At the ML-r2SCAN meta-GGA level, Al and Sn on each other's sites in Zr5AlSn3 in P63/mcm (charge: 0) shows a formation energy of a close antisite pair of 1.0 eV.